At the ML-DFT (r2SCAN) level, 4H-SiC(0001) covered by Hf2Au shows an interfacial energy of 1.42 J/m².